Predictions of a model fitted to DFT for possibly hypothetical materials (not first-principles results):

With ML-r2SCAN, we obtain for BaTiMoP2 (I-4m2) an elastic constant (C11) of 154 GPa.